NaTlGeF6 in P312 | ML-r2SCAN meta-GGA (remark: without LO-TO splitting) | highest phonon wavenumber at q = 0 (without LO–TO splitting) 569 1/cm
melt-quenched amorphous Si0.66Mg0.34O0.383N0.852 | ML-r2SCAN+rVV10 (remark: a learned potential made the glass) | ρ 2.92 g/cm^3
LaTiSbO6 in Pna2_1 | ML-r2SCAN meta-GGA | effective mass of holes 5.2 mₑ
In0.6875Ga0.3125As0.875Sb0.125/In0.125Al0.875As0.375Sb0.625 heterostructure, pseudomorphic on Cd0.0625Mg0.9375Se(110) | ML-HSE06 + SOC (remark: this method failed a lab check) | barrier height for holes going from In0.6875Ga0.3125As0.875Sb0.125 to In0.125Al0.875As0.375Sb0.625 0.04 eV
nickel hafnium oxide NiHf2O4 in Cm | ML-HSE06 hybrid DFT | predicted band-gap energy 1.09 eV
InGaAs (In fraction 0.25)/InAlAs (In fraction 0.125) heterostructure, pseudomorphic on AlAs0.75Sb0.25(001) | ML-HSE06 + SOC (remark: this method failed a lab check) | barrier height for holes going from In0.25Ga0.75As to In0.125Al0.875As 0.46 eV
melt-quenched amorphous Al30Te47Ag23 | ML-r2SCAN with HSE06's shift (remark: a learned potential made the glass; this method failed a lab check) | predicted Tauc band gap 1.49 eV
barium manganese rhodium silicide BaMnRhSi2 in I-4m2, (112) face | ML-r2SCAN meta-GGA | electron work function 3.32 eV
BaTiO3 (11-20) [R3m]/CaZn2P2 (10-11) [P-3m1] heterostructure | ML-r2SCAN+rVV10 with HSE06 band edges | barrier height for holes going from BaTiO3 to CaZn2P2 -3.62 eV
Na4Al2V2As5N in P21/m | ML-r2SCAN meta-GGA | average LTC at 300 K excluding isotope scattering, from r2SCAN Boltzmann transport calculations 2.35 W m-1 K-1
ordered PtGa0.5Al0.5 in Pmma | ML-r2SCAN meta-GGA | predicted band-gap energy 0.00 eV
TiRh3 on InGaP2(001) | ML-r2SCAN with HSE06 band edges (remark: this method failed a lab check) | n-type barrier height 0.80 eV